Machine-learning estimates, not calculations

surrogate DFT-HSE06 gives Si replacing Cd neighboring O replacing Te (Si_Cd–O_Te) in sphalerite-type CdTe an association energy (isolated defects minus complex) for (O_Te-Si_Cd)× from O_Te× + Si_Cd× of 0.56 eV.
ML-predicted DFT-HSE06 predicts that S replacing O neighboring Ag replacing Si (S_O–Ag_Si) in quartz (SiO₂) in P3₂21, no. 154 (remark: shallow levels aren't counted) has a (+/-) thermodynamic transition level above the valence band edge of 2.41 eV.
estimated DFT-HSE06 gives Zr replacing Mg neighboring B replacing Mg (Zr_Mg–B_Mg) in rock-salt MgO an association energy (isolated defects minus complex) for neutral defects of 1.56 eV.
ML-predicted DFT-HSE06 predicts that Te replacing N neighboring Re replacing Si (Te_N–Re_Si) in β-Si₃N₄ has an association energy (isolated defects minus complex) for (Re_Si-Te_N)•••• from Re_Si•• + Te_N•• of -0.98 eV.
ML-predicted DFT-HSE06 gives a vacant O site neighboring As replacing O (Va_O–As_O) in α-Al₂O₃ (remark: shallow levels aren't counted) a (+/0) thermodynamic transition level above the valence band edge of 4.3 eV.
ML-estimated DFT-HSE06 gives Ba on Zr's site next to Ga on Zr's site in HfZrO4 in Pc (an ordered alloy) an association energy (isolated defects minus complex) for (Ba_Zr-Ga_Zr)′ from Ba_Zr× + Ga_Zr′ of 1.26 eV.
estimated DFT-HSE06 predicts that interstitial Ga neighboring Re replacing Ga (Gaᵢ–Re_Ga) in wurtzite GaN (remark: shallow levels aren't counted) has a (5+/4+) thermodynamic transition level above the valence band edge of 0.18 eV.
ML-DFT-HSE06 gives Sn replacing Zr neighboring La replacing Zr (Sn_Zr–La_Zr) in monoclinic ZrO₂ an association energy (isolated defects minus complex) for (La_Zr-Sn_Zr)′′′ from La_Zr′ + Sn_Zr′′ of -0.17 eV.